Neural-network predictions for known or invented materials (not simulated directly)

VNi14Si (Cm), (100) surface
functional: ML-DFT-r2SCAN
work function: 4.87 eV

a-Sb–Se–S (24 at.% Sb, 33 at.% Se and 43 at.% S)
functional: ML-DFT-r2SCAN
remark: a learned potential made the glass
static dielectric constant: 15.5

a-Ge–As–Te (24 at.% Ge, 39 at.% As and 37 at.% Te)
functional: ML-DFT-HSE06
remark: a learned potential made the glass
estimated gap without tail states: 1.40 eV

Ag2ScV2Te6 (C2/m)
functional: ML-r²SCAN+rVV10
energy of formation: -0.55 eV per atom